Estimates, from a fitted model

# ML-estimated Debye characteristic temperature [kelvins]; ML-estimated compression modulus [gigapascals]; ML-estimated formation enthalpy [eV atom⁻¹]
YbFe4B8 (#139) = 665, 212, -0.42
SrNd2YO13 = 348, 92, -2.2
Ca2LiTlGe2 = 271, 48.1, -0.54
IBr3 = 111, 8.6, -0.16
GdNi2B2 = 381, 141, -0.53
SrAl8In2 = 312, 61, -0.15
FeNiBi3 = 147, 56, 0.05
Pt0.98Zr0.02 = 238, 286, -0.04